Approximate values from a learned model for real and hypothetical materials (not simulated directly).

At the ML-HSE06 hybrid DFT level, S₀.₉₁Sn₀.₀₉ glass (remark: a learned potential made the glass) shows an estimated band gap excluding tail states of 2.67 eV.
At the ML-r2SCAN meta-GGA level, Si₀.₄₆Y₀.₄₅Al₀.₀₉O₁.₇₃ glass (remark: a learned potential made the glass) shows an estimated band gap (tail states included) of 4.63 eV.
According to ML-HSE06 hybrid DFT, S₀.₃₆As₀.₃₂Te₀.₂₂Sb₀.₁ glass (remark: a learned potential made the glass) has an estimated band gap excluding tail states of 1.86 eV.
At the ML-r2SCAN meta-GGA level, magnesium silicon titanium oxynitride glass (Mg₀.₄₉Si₀.₄₃Ti₀.₀₈O₁.₀₆₁N₀.₂₉₉) (remark: a learned potential made the glass) shows an estimated band gap (tail states included) of 2.70 eV.
At the ML-r2SCAN meta-GGA level, amorphous La44Si30Y26 oxynitride with 39% N (remark: a learned potential made the glass) shows an estimated band gap (tail states included) of 2.82 eV.
At the ML-HSE06 hybrid DFT level, amorphous Ge20Ga9Te57Se14 (remark: a learned potential made the glass) shows an estimated band gap excluding tail states of 1.38 eV.
According to ML-HSE06 hybrid DFT, silicon yttrium aluminum oxynitride glass (Si₀.₅₅Y₀.₃₄Al₀.₁₁O₁.₁₄₂N₀.₄₂₂) (remark: a learned potential made the glass) has an estimated band gap (tail states included) of 4.57 eV.
At the ML-r²SCAN+D3 level, Si₀.₅Te₀.₄₆Ge₀.₀₄ glass (remark: a learned potential made the glass) shows an estimated band gap excluding tail states of 1.29 eV.